Estimated by a model fitted to DFT

Compound, Symmetry, Case, Functional, Remark, Result
monoclinic ZrO2, P21/c, Li on Zr's site next to Sn on Zr's site, ML-predicted HSE06, shallow levels aren't counted, -3/-5 level relative to the VBM 4.63 eV
bulk hexagonal BN, -, one Cl atom in place of a host N atom as a nearest neighbour of Nb on the B sublattice, ML-HSE06, shallow levels aren't counted, thermodynamic charge transition level (+4/+3) from the valence band 0.52 eV
α-quartz SiO2, -, nearest-neighbor pair of interstitial H and interstitial Fe, surrogate HSE06, shallow levels aren't counted, ε(+1/0) referenced to the valence band edge 4.81 eV
monoclinic HfO2, -, Ti-on-Hf substitution and the B_Hf substitutional defect side by side, estimated HSE06, shallow levels aren't counted, "-3/-4 level, VBM-referenced 5.67 eV"
hexagonal La2O3, -, Ca_La-F_O complex, surrogate HSE06, shallow levels aren't counted, transition level above valence band (+1/0) 0.54 eV
C, Fd-3m, Nb_C substitution paired with O substituting for C, ML-predicted HSE06, shallow levels aren't counted, transition level above valence band (0/-1) 3.25 eV
bixbyite In2O3, -, B on In's site next to P on In's site, ML-estimated HSE06, shallow levels aren't counted, thermodynamic charge transition level (+3/+2) from the valence band 0.4 eV
tetragonal SrTiO3, -, F interstitial and the Ge-on-Ti substitution side by side, ML-HSE06, shallow levels aren't counted, transition level above valence band (+1/0) 0.52 eV
rock-salt MgO, -, Re_Mg-Li_i pair, ML-estimated HSE06, shallow levels aren't counted, +3/+2 thermodynamic level (from VBM) 3.02 eV
wurtzite GaN, -, substitutional Ta on the Ga sublattice next to a Cl interstitial, ML-estimated HSE06, shallow levels aren't counted, ε(+1/0) referenced to the valence band edge 2.66 eV
bulk 2H-MoS2, -, nearest-neighbor pair of interstitial H and a Ga atom occupying a Mo site, ML-estimated HSE06, shallow levels aren't counted, transition level above valence band (-1/-2) 0.87 eV
diamond-cubic Ge, Fd-3m, B_Ge-Mn_i pair, ML-predicted HSE06, shallow levels aren't counted, +1/0 ionization level above the VBM 0.47 eV
beta-Ga2O3, C2/m, I on the O sublattice and one Al atom in place of a host Ga atom on neighbouring sites, ML-estimated HSE06, shallow levels aren't counted, E(+2/+1) − E_VBM 0.6 eV
wurtzite AlN, -, As on the N site paired with interstitial Co, surrogate HSE06, shallow levels aren't counted, transition level above valence band (+3/+2) 0.73 eV
beta-Si3N4, P63/m, substitutional K on the Si site as a nearest neighbour of the P_Si substitutional defect, estimated HSE06, shallow levels aren't counted, +1/0 thermodynamic level (from VBM) 0.8 eV
4H-SiC, -, nearest-neighbour pair of Sc on the Si sublattice and Cl at a site normally held by C, estimated HSE06, shallow levels aren't counted, (-1/-2) level measured from the valence band maximum 3.11 eV